Approximate values from a learned model for materials that may not exist:

Compound; Space group; Case; Method; Result
(100)-oriented C₃₅H₃₈O₅ surface; #1; from the bulk band edges; ML-r²SCAN; ionization potential 5.21 eV
RbGdSiSe₄; #4; -; ML-r²SCAN+rVV10; shear modulus 13.7 GPa